Learned estimates of DFT results for materials that may not exist (not first-principles results):

When Ba6Ga4Ag4WS5O10 [Pm] is calculated with ML-DFT-r2SCAN, the estimated bandgap is 0.25 eV.
We ran ML-DFT-r2SCAN on Zr3V8Ga [P3m1] and found that its estimated bandgap is 0.00 eV.